formula  space group  system  theory  remark  transition level above valence band (0/-1) [eV]
I$_{2}$O$_{11}$S$_{4}$  C2/c  H$_\text{i}$  ML-HSE06  further charges may be stable  2.32
ordered W$_{0.5}$Mo$_{0.5}$TeSe  P$\bar{6}$m2  Al$_\text{W}$  ML-HSE06  further charges may be stable  0.35
Sr3Zr3Ga2Sn3W6N22  C2/c  W on Sn's site  ML-r²SCAN with HSE06 band edges  further charges may be stable  2.30
ordered AgGa$_{0.5}$Al$_{0.5}$O$_{2}$  P$\bar{3}$m1  N$_\text{O}$  ML-HSE06  further charges may be stable  0.80
AsBePSi  I2$_{1}$2$_{1}$2$_{1}$  Hf$_\text{Be}$  ML-HSE06  further charges may be stable  1.82
LaY7O12  C2/c  N on O's site  ML-HSE06  further charges may be stable  2.33
Ca$_{3}$K$_{3}$N$_{12}$Ti$_{2}$V$_{4}$  P$\bar{1}$  Va$_\text{Ti}$  ML-r²SCAN with HSE06 band edges  further charges may be stable  1.05
NaPrTe$_{2}$  Fd$\bar{3}$m  vanadium dopant on a Pr site  ML-HSE06  further charges may be stable; 4f levels left out  0.63
ordered Mg$_{0.5}$Zn$_{0.5}$S  Pmc2$_{1}$  Zn$_\text{S}$  ML-HSE06  further charges may be stable  3.43
magnesium germanium nitride (MgGeN$_{2}$)  I$\bar{4}$2d  Al$_\text{Ge}$  ML-r²SCAN with HSE06 band edges  further charges may be stable  0.84
copper cadmium tin sulphide (Cu$_{2}$CdSnS$_{4}$)  I$\bar{4}$2m  Au$_\text{Cd}$  ML-HSE06  further charges may be stable  0.21
In$_{6}$O$_{12}$W  R$\bar{3}$  Zn$_\text{In}$  ML-r²SCAN with HSE06 band edges  further charges may be stable  1.28